## a-Al0.56Ti0.33Hf0.11O1.72
ML-r²SCAN+rVV10 results
remark: a learned potential made the glass
ΔE_form: -3.3 eV per atom

## Fe0.86B0.1Si0.04 metallic glass
ML-r2SCAN meta-GGA results
remark: a learned potential made the glass
ΔE_form: 0.1 eV per atom

## a-Ta0.47Ga0.34Ba0.11Zr0.08O1.95
ML-r²SCAN+rVV10 results
remark: a learned potential made the glass
ΔE_form: -2.8 eV per atom

## amorphous Co52B8Fe29Y11
ML-r2SCAN meta-GGA results
remark: a learned potential made the glass
ΔE_form: 0.0 eV per atom

## amorphous Sb17Fe20Te63
ML-r²SCAN+rVV10 results
remark: a learned potential made the glass
ΔE_form: 0.0 eV per atom

## a-B0.84Ge0.13P0.03Ox
ML-r²SCAN+rVV10 results
remark: a learned potential made the glass
ΔE_form: -2.4 eV per atom

## a-Fe0.52C0.48 (2.680 g/cc)
ML-r²SCAN+rVV10 results
remark: a learned potential made the glass
ΔE_form: 0.5 eV per atom

## a-Nb0.76Ti0.13Ta0.11Ox
ML-r²SCAN+rVV10 results
remark: a learned potential made the glass
ΔE_form: -2.9 eV per atom

## a-Ti0.55Ga0.27Si0.18O1.86
ML-r²SCAN+rVV10 results
remark: a learned potential made the glass
ΔE_form: -2.9 eV per atom

## a-Si0.41B0.26Ca0.23Sr0.1O1.54
ML-r²SCAN+rVV10 results
remark: a learned potential made the glass
ΔE_form: -3.0 eV per atom

## a-Se0.82Si0.1Te0.08
ML-r²SCAN+rVV10 results
remark: a learned potential made the glass
ΔE_form: 0.0 eV per atom

## amorphous Sb35Ge38W27
ML-r²SCAN+rVV10 results
remark: a learned potential made the glass
ΔE_form: 0.3 eV per atom

## a-TeTiOx (Te:Ti = 83:17)
ML-r²SCAN+rVV10 results
remark: a learned potential made the glass
ΔE_form: -1.4 eV per atom

## a-Ga0.59Si0.36O0.05 (2.133 g/cc)
ML-r²SCAN+rVV10 results
remark: a learned potential made the glass
ΔE_form: 0.0 eV per atom

## a-Si0.67B0.19Ge0.14O1.91
ML-r²SCAN+rVV10 results
remark: a learned potential made the glass
ΔE_form: -2.7 eV per atom

## amorphous silicon zirconium hafnium oxynitride (Si0.69Zr0.21Hf0.1O1.66N0.226)
ML-r²SCAN+rVV10 results
remark: a learned potential made the glass
ΔE_form: -2.9 eV per atom

## amorphous La53Mg32Zr15 oxynitride with 10% N
ML-r²SCAN+rVV10 results
remark: a learned potential made the glass
ΔE_form: -3.2 eV per atom

## amorphous aluminum hafnium oxynitride (Al0.64Hf0.36O0.672N0.672)
ML-r²SCAN+rVV10 results
remark: a learned potential made the glass
ΔE_form: -2.4 eV per atom

## a-Ti0.56Nb0.27La0.17O2.05
ML-r²SCAN+rVV10 results
remark: a learned potential made the glass
ΔE_form: -3.3 eV per atom

## a-Al0.73P0.18Na0.09O1.59
ML-r²SCAN+rVV10 results
remark: a learned potential made the glass
ΔE_form: -3.0 eV per atom

## amorphous Nb56Fe35Ga9 oxide
ML-r²SCAN+rVV10 results
remark: a learned potential made the glass
ΔE_form: -2.6 eV per atom

## a-Si0.73Sn0.14P0.13O2.06
ML-r²SCAN+rVV10 results
remark: a learned potential made the glass
ΔE_form: -2.7 eV per atom

## amorphous Si76Al11B7La6 oxynitride with 25% N
ML-r²SCAN+rVV10 results
remark: a learned potential made the glass
ΔE_form: -2.5 eV per atom

## amorphous Ga78Si12Al10 oxynitride with 34% N
ML-r²SCAN+rVV10 results
remark: a learned potential made the glass
ΔE_form: -1.7 eV per atom

## a-Mo0.73Si0.16N0.06H0.05 (2.891 g/cc)
ML-r²SCAN+rVV10 results
remark: a learned potential made the glass
ΔE_form: 0.2 eV per atom

## a-Se0.69Ge0.21As0.1
ML-r²SCAN+rVV10 results
remark: a learned potential made the glass
ΔE_form: -0.1 eV per atom

## amorphous Co59B30Ni11
ML-r2SCAN meta-GGA results
remark: a learned potential made the glass
ΔE_form: 0.0 eV per atom

## In0.55Ge0.2Ni0.19Sb0.06 metallic glass
ML-r²SCAN+rVV10 results
remark: a learned potential made the glass
ΔE_form: 0.1 eV per atom

## amorphous Fe79Zn21 oxynitride with 49% N
ML-r²SCAN+rVV10 results
remark: a learned potential made the glass
ΔE_form: -0.8 eV per atom

## Fe0.61Zr0.29Ni0.1 metallic glass
ML-r2SCAN meta-GGA results
remark: a learned potential made the glass
ΔE_form: 0.0 eV per atom

## amorphous Al87Zr8La5 oxide
ML-r²SCAN+rVV10 results
remark: a learned potential made the glass
ΔE_form: -3.3 eV per atom

## a-Ge0.43S0.21Si0.18Te0.18
ML-r²SCAN+rVV10 results
remark: a learned potential made the glass
ΔE_form: 0.0 eV per atom